Machine-learning estimates, not calculations

theta-Al2O3 (space group C2/m), Ge on Al's site next to interstitial Na / ML-HSE06 hybrid DFT (remark: shallow levels aren't counted) / transition level (+2/0) below E<sub>c</sub> 2.12 eV
diamond cubic Si, Sc<sub>Si</sub>–F<sub>i</sub> center / ML-HSE06 hybrid DFT / pairing energy for (Sc<sub>Si</sub>-F<sub>i</sub>) (q = +2) from Sc<sub>Si</sub> (q = +1) + F<sub>i</sub> (q = +1) (isolated defects minus complex) 1.13 eV
quartz (SiO<sub>2</sub>) (space group P3<sub>2</sub>21), Cu<sub>i</sub>–F<sub>i</sub> center / estimated HSE06 hybrid DFT / pairing energy for (Cu<sub>i</sub>-F<sub>i</sub>) (q = -2) from Cu<sub>i</sub> (q = -1) + F<sub>i</sub> (q = -1) (isolated defects minus complex) -0.33 eV
wurtzite GaN (space group P6<sub>3</sub>mc), O<sub>N</sub>–Fe<sub>i</sub> center / ML-HSE06 hybrid DFT / pairing energy for Fermi level at the valence band maximum (isolated defects minus complex) -1.52 eV
MgO (space group Fm-3m), In<sub>Mg</sub>–O<sub>i</sub> center / estimated HSE06 hybrid DFT / pairing energy for (In<sub>Mg</sub>-O<sub>i</sub>) (q = +1) from In<sub>Mg</sub> (q = +1) + O<sub>i</sub> (q = 0) (isolated defects minus complex) -0.22 eV
4H-SiC, Lu<sub>C</sub>–N<sub>Si</sub> center / estimated HSE06 hybrid DFT / pairing energy for (Lu<sub>C</sub>-N<sub>Si</sub>) (q = 0) from Lu<sub>C</sub> (q = 0) + N<sub>Si</sub> (q = 0) (isolated defects minus complex) 3.29 eV
monoclinic HfO<sub>2</sub>, Ba<sub>Hf</sub>–La<sub>Hf</sub> center / ML-HSE06 hybrid DFT / pairing energy for (Ba<sub>Hf</sub>-La<sub>Hf</sub>) (q = -1) from Ba<sub>Hf</sub> (q = 0) + La<sub>Hf</sub> (q = -1) (isolated defects minus complex) 0.5 eV
tetragonal TiSrO<sub>3</sub>, Ga<sub>Sr</sub>–Si<sub>Sr</sub> center / surrogate HSE06 hybrid DFT / pairing energy for Fermi level at the conduction band minimum (isolated defects minus complex) 0.33 eV
rutile SnO<sub>2</sub> (space group P4<sub>2</sub>/mnm), Fe<sub>Sn</sub>–Zr<sub>Sn</sub> center / ML-HSE06 hybrid DFT / pairing energy for Fermi level at the valence band maximum (isolated defects minus complex) 0.05 eV
zinc-blende GaP (space group F-43m), As<sub>Ga</sub>–Mg<sub>Ga</sub> center / ML-HSE06 hybrid DFT (remark: shallow levels aren't counted) / donor level (+1/0) above E<sub>v</sub> 1.14 eV
2H-MoS<sub>2</sub>, Ag<sub>Mo</sub>–Cl<sub>i</sub> center / ML-predicted HSE06 hybrid DFT (remark: shallow levels aren't counted) / double acceptor level (-1/-2) above E<sub>v</sub> 0.97 eV
Cu<sub>2</sub>O (space group Pn-3m), S<sub>O</sub>–Li<sub>i</sub> center / surrogate HSE06 hybrid DFT / pairing energy for neutral defects (isolated defects minus complex) -0.01 eV
orthorhombic YF<sub>3</sub>, diffusion of interstitial Au, q = +1 / ML-r2SCAN meta-GGA / migration barrier 1.2 eV
zinc-blende ZnS, O<sub>S</sub>–V<sub>S</sub> center / ML-predicted HSE06 hybrid DFT (remark: shallow levels aren't counted) / double acceptor level (-1/-2) above E<sub>v</sub> 3.14 eV
orthorhombic Si<sub>2</sub>N<sub>2</sub>O, diffusion of interstitial Sc, q = +3 / estimated HSE06 hybrid DFT / migration barrier 1.02 eV
monoclinic ZrO<sub>2</sub> (space group P2<sub>1</sub>/c), In<sub>Zr</sub>–Na<sub>Zr</sub> center / ML-estimated HSE06 hybrid DFT / pairing energy for (In<sub>Zr</sub>-Na<sub>Zr</sub>) (q = -1) from In<sub>Zr</sub> (q = 0) + Na<sub>Zr</sub> (q = -1) (isolated defects minus complex) 0.83 eV
InGaZnO4 (space group P2/m), Sn on Ga's site next to Sn on Zn's site, an ordered alloy / surrogate HSE06 hybrid DFT / pairing energy for neutral defects (isolated defects minus complex) -0.27 eV
zinc-blende SiGe, Zn<sub>Ge</sub>–H<sub>i</sub> center, alloy in an ordered configuration / ML-estimated HSE06 hybrid DFT / pairing energy for Fermi level at the valence band maximum (isolated defects minus complex) 1.21 eV
2H-AlN, O<sub>N</sub>–Te<sub>N</sub> center / estimated HSE06 hybrid DFT (remark: shallow levels aren't counted) / transition level (+2/0) below E<sub>c</sub> 1.36 eV
bixbyite In2O3 (space group Ia-3), Br on O's site next to W on In's site / ML-HSE06 hybrid DFT (remark: shallow levels aren't counted) / transition level (+4/+3) above E<sub>v</sub> 2.29 eV
monoclinic Ga<sub>2</sub>O<sub>3</sub>, C<sub>Ga</sub>–Li<sub>Ga</sub> center / surrogate HSE06 hybrid DFT (remark: shallow levels aren't counted) / double donor level (+2/+1) above E<sub>v</sub> 0.8 eV
ZrHfO<sub>4</sub> (space group Pc), As<sub>Hf</sub>–Be<sub>Zr</sub> center, alloy in an ordered configuration / surrogate HSE06 hybrid DFT / pairing energy for Fermi level at the conduction band minimum (isolated defects minus complex) -0.24 eV
wurtzite ZnO (space group P63mc), Ag on Zn's site next to Hf on Zn's site / estimated HSE06 hybrid DFT / pairing energy for (Ag<sub>Zn</sub>-Hf<sub>Zn</sub>) (q = +1) from Ag<sub>Zn</sub> (q = -1) + Hf<sub>Zn</sub> (q = +2) (isolated defects minus complex) 1.06 eV
C (space group Fd-3m), Fe migration by the interstitial mechanism, diamond-cubic, charge 0 / ML-estimated r2SCAN meta-GGA / migration barrier 1.66 eV
alpha-Ge, Zn<sub>Ge</sub>–H<sub>i</sub> center / ML-HSE06 hybrid DFT / pairing energy for Fermi level at the valence band maximum (isolated defects minus complex) 1.1 eV
rhombohedral AlLaO<sub>3</sub>, In<sub>La</sub>–V<sub>La</sub> center / ML-HSE06 hybrid DFT (remark: shallow levels aren't counted) / double acceptor level (-1/-2) above E<sub>v</sub> 0.85 eV
zinc-blende GaAs (space group F-43m), Cl<sub>As</sub>–S<sub>As</sub> center / surrogate HSE06 hybrid DFT (remark: shallow levels aren't counted) / transition level (+3/+1) above E<sub>v</sub> 0.61 eV
zircon-type HfSiO<sub>4</sub>, Ba<sub>Si</sub>–H<sub>i</sub> center / ML-predicted HSE06 hybrid DFT (remark: shallow levels aren't counted) / double donor level (+2/+1) above E<sub>v</sub> 0.71 eV
cubic BAs (space group F-43m), F on As's site next to S on As's site / surrogate HSE06 hybrid DFT / pairing energy for neutral defects (isolated defects minus complex) 1.62 eV
fluorite-type CaF<sub>2</sub>, diffusion of interstitial N, q = +3 / estimated HSE06 hybrid DFT / migration barrier 1.09 eV
2H-WSe<sub>2</sub>, C<sub>Se</sub>–V<sub>W</sub> center / surrogate HSE06 hybrid DFT / pairing energy for (C<sub>Se</sub>-V<sub>W</sub>) (q = -2) from C<sub>Se</sub> (q = -1) + V<sub>W</sub> (q = -1) (isolated defects minus complex) 0.33 eV
zinc-blende CdTe (space group F-43m), Mg<sub>Cd</sub>–Co<sub>i</sub> center / estimated HSE06 hybrid DFT / pairing energy for (Mg<sub>Cd</sub>-Co<sub>i</sub>) (q = +2) from Mg<sub>Cd</sub> (q = 0) + Co<sub>i</sub> (q = +2) (isolated defects minus complex) 0.07 eV